Machine-learning estimates for real and hypothetical materials (not simulated directly)

monolayer ZrS3 on Pb(100); ML-r2SCAN+rVV10; unrelaxed work of separation W_sep 0.4 J/m²
monolayer GaS on Ru(0001); ML-r2SCAN+rVV10; unrelaxed work of separation W_sep 1.2 J/m²
monolayer PtTe2 on PtTe; ML-r2SCAN+rVV10; unrelaxed work of separation W_sep 0.4 J/m²
single-layer GaSe/Ru(11-20) interface; ML-r2SCAN+rVV10; unrelaxed work of separation W_sep 1.6 J/m²
monolayer SnS2 on Co(10-10); ML-r2SCAN+rVV10; unrelaxed work of separation W_sep 5.8 J/m²
single-layer PtSe2/IrTe2 interface; ML-r2SCAN+rVV10; unrelaxed work of separation W_sep 0.4 J/m²
monolayer WSSe (Se side down) on TiN(100); ML-r2SCAN+rVV10; unrelaxed work of separation W_sep 0.6 J/m²
single-layer BiOI/Ti(0001) interface; ML-r2SCAN+rVV10; unrelaxed work of separation W_sep 1.2 J/m²
monolayer arsenene on ZrN(100); ML-r2SCAN+rVV10; unrelaxed work of separation W_sep 1.3 J/m²
single-layer ZrNCl/Bi(0001) interface; ML-r2SCAN+rVV10; unrelaxed work of separation W_sep 0.2 J/m²
monolayer MoS2 on In(101); ML-r2SCAN+rVV10; unrelaxed work of separation W_sep 0.5 J/m²
single-layer GaTe/TiN(100) interface; ML-r2SCAN+rVV10; unrelaxed work of separation W_sep 0.5 J/m²
single-layer SnO/Mg(10-10) interface; ML-r2SCAN+rVV10; unrelaxed work of separation W_sep 0.4 J/m²
single-layer GaTe/Hf(0001) interface; ML-r2SCAN+rVV10; unrelaxed work of separation W_sep 1.8 J/m²
single-layer PdS2/PtTe2 interface; ML-r2SCAN+rVV10; unrelaxed work of separation W_sep 0.3 J/m²
single-layer MoTe2/Rh(110) interface; ML-r2SCAN+rVV10; unrelaxed work of separation W_sep 1.8 J/m²
single-layer TiS3/PdTe2 interface; ML-r2SCAN+rVV10; unrelaxed work of separation W_sep 0.3 J/m²
monolayer MoSSe (Se side down) on IrTe2; ML-r2SCAN+rVV10; unrelaxed work of separation W_sep 0.3 J/m²
single-layer SnS/V(110) interface; ML-r2SCAN+rVV10; unrelaxed work of separation W_sep 4.7 J/m²
single-layer PbI2/1T-TaSe2 interface; ML-r2SCAN+rVV10; unrelaxed work of separation W_sep 0.2 J/m²
single-layer ZrS3/Co(10-10) interface; ML-r2SCAN+rVV10; unrelaxed work of separation W_sep 3.3 J/m²
single-layer WSSe (Se side down)/Mo(110) interface; ML-r2SCAN+rVV10; unrelaxed work of separation W_sep 1.3 J/m²
single-layer PtS2/NbSe2 interface; ML-r2SCAN+rVV10; unrelaxed work of separation W_sep 0.3 J/m²
monolayer BiOI on Ag(100); ML-r2SCAN+rVV10; unrelaxed work of separation W_sep 0.5 J/m²
monolayer ZrSe2 on In(001); ML-r2SCAN+rVV10; unrelaxed work of separation W_sep 0.5 J/m²
single-layer PbI2/Co(0001) interface; ML-r2SCAN+rVV10; unrelaxed work of separation W_sep 0.6 J/m²
single-layer ZrSe2/Mg(0001) interface; ML-r2SCAN+rVV10; unrelaxed work of separation W_sep 0.8 J/m²
single-layer GeSe/Au(110) interface; ML-r2SCAN+rVV10; unrelaxed work of separation W_sep 1.1 J/m²
single-layer Bi2Te3/ZrC(100) interface; ML-r2SCAN+rVV10; unrelaxed work of separation W_sep 0.5 J/m²
single-layer SnS/Pd(100) interface; ML-r2SCAN+rVV10; unrelaxed work of separation W_sep 2.5 J/m²
single-layer arsenene/W(111) interface; ML-r2SCAN+rVV10; unrelaxed work of separation W_sep 4.9 J/m²
single-layer TiS3/Ir(100) interface; ML-r2SCAN+rVV10; unrelaxed work of separation W_sep 3.1 J/m²